Estimated by a model fitted to DFT

Crystal  Case  Method  Binding energy of the neutral pair [eV]
monoclinic HfO2  As on Hf's site next to Sc on Hf's site  ML-HSE06  3.31